Properties predicted by machine learning (not simulated directly):

1. glassy Ge26.3Al7Mg1.8O64.9: an ML model of a learned potential density 3.21 g cm⁻³
2. Cu(110)/1L α-In2Se3 (octahedral In down) junction: ML-r2SCAN+rVV10 Wad (unrelaxed) 1.42 J m⁻²
3. Ga4FeTc3 (No. 123), (110)-oriented surface: ML-r2SCAN meta-GGA E_vac − EF 4.58 eV
4. Zn2TaHf3 (No. 123), (110)-oriented surface: ML-r2SCAN meta-GGA O adsorption energy (r2SCAN) -3.29 eV
5. Ge3In2N3 (I4/mmm), (114) surface: ML-r2SCAN meta-GGA E_vac − EF 4.27 eV
6. Gd5Te8 (Fmmm): ML-r2SCAN meta-GGA intrinsic resistivity at 300 K 94 micro-ohm cm
7. glassy (Sn0.74Ge0.26)O2: ML-r2SCAN+rVV10 (remark: a learned potential made the glass) density 6.00 g cm⁻³
8. Pn-3m SiC2N4(110) deposited on P4/nmm SnO(001): ML-r2SCAN+rVV10 with HSE06 band edges hole barrier from SiC2N4 into SnO -2.70 eV
9. GaMg6C4 (No. 216), neutral carbon vacancy defect (Vac_C), C-rich regime: ML-r2SCAN meta-GGA energy of formation -0.03 eV
10. Cd4Te3Se (No. 25), antisite tellurium on the cadmium sublattice (Te_Cd): ML-r2SCAN+rVV10 with HSE06 band edges (remark: further charges may be stable) acceptor ionization energy (0/-1) 1.23 eV
11. AgCr2Be5ZrTe7Se2 (No. 83): ML-r2SCAN meta-GGA incompressibility 48.5 GPa
12. iseite (Mo3Mn2O8), antisite molybdenum on the manganese sublattice (Mo_Mn): ML-DD-RSH-CAM (remark: further charges may be stable) (+1/0) donor level above the valence band 2.44 eV
13. Ni3LaS6 (No. 4), (10-4)-oriented surface: ML-r2SCAN+rVV10 ionization potential 5.13 eV
14. amorphous Zn51Si27Sb22 oxide: ML-r2SCAN meta-GGA (remark: a learned potential made the glass) low-frequency dielectric constant 10.6
15. BaFeO2 (P3121): ML-r2SCAN+U incompressibility 88 GPa
16. amorphous Ga41Cu31Zr14Ti14 oxide: ML-r2SCAN with HSE06's shift (remark: a learned potential made the glass; this method failed a lab check) estimated optical band gap (Tauc) 3.96 eV